Properties predicted by machine learning for real and hypothetical materials (not calculations).

[ML-r2SCAN+rVV10] CaInSb [Cmcm]: elastic modulus (E) = 67 GPa
[ML-r2SCAN] ScAg3GaBi3 [Pm]: elastic modulus (E) = 47.6 GPa
[ML-r2SCAN] Sc2CdS [R-3m]: elastic modulus (E) = 100 GPa
[ML-r2SCAN+U] CaZnCoF6 [#156]: elastic modulus (E) = 79 GPa
[ML-r2SCAN] MnGa35N36 [#8]: elastic modulus (E) = 263 GPa
[ML-r2SCAN+rVV10] Cr7Ru3N2 [#139]: elastic modulus (E) = 305 GPa
[ML-PBEsol] LaMg3Pt2Ga2 [#156]: elastic modulus (E) = 103 GPa
[ML-r2SCAN] Ca2PtGa6 [#164]: elastic modulus (E) = 76 GPa
[ML-r2SCAN] FeZr2NiCu2Ga3 [#38]: elastic modulus (E) = 175 GPa
[ML-r2SCAN] S2Ta2Mo [#139]: elastic modulus (E) = 141 GPa
[ML-r2SCAN] Ti4AlFe5 [P4/mmm]: elastic modulus (E) = 308 GPa
[ML-r2SCAN+rVV10] Sr3LaScN4 [P21/c]: elastic modulus (E) = 82 GPa
[ML-r2SCAN] NaMnAgSb3Te [#8]: elastic modulus (E) = 29.9 GPa
[ML-r2SCAN] CaNd2Ir9 [#123]: elastic modulus (E) = 201 GPa
[ML-r2SCAN+rVV10] KAcOSe [#129]: elastic modulus (E) = 55 GPa
[ML-r2SCAN] RbNa2CuO2 [#58]: elastic modulus (E) = 43.1 GPa
[ML-r2SCAN] Zn8Sr3CrO8N4 [#1]: elastic modulus (E) = 117 GPa
[ML-r2SCAN] MnSb [#187]: elastic modulus (E) = 87 GPa
[ML-r2SCAN] In3Fe9Pt4 [#164]: elastic modulus (E) = 108 GPa
[ML-r2SCAN] AgAu4Zn3 [#139]: elastic modulus (E) = 64 GPa
[ML-r2SCAN] OCr7B4Si12 [P4/mmm]: elastic modulus (E) = 437 GPa
[ML-r2SCAN] Zr9AlCrRh2C2 [P4/mmm]: elastic modulus (E) = 173 GPa
[ML-r2SCAN+U] CoSnNbO6 [#150]: elastic modulus (E) = 278 GPa
[ML-r2SCAN] ZnMnS2 [#60]: elastic modulus (E) = 63 GPa